These calculated values have been blurred a little, so none is exact

approximate HSE06 run on wurtzite GaN (P63mc), Zn on Ga's site next to interstitial F (remark: Zn_Ga–F_i can rearrange into a lower defect; F_i can rearrange into a lower defect) finished: complex binding energy with E_F at the conduction band's bottom = -0.13 eV
approximate HSE06 run on wurtzite AlN (P63mc), Ga on Al's site next to a vacancy of Al (remark: Ga_Al–v_Al can rearrange into a lower defect; v_Al can rearrange into a lower defect) finished: complex binding energy, Ga_Al(0) + v_Al(-2) → Ga_Al–v_Al(-2) = -0.37 eV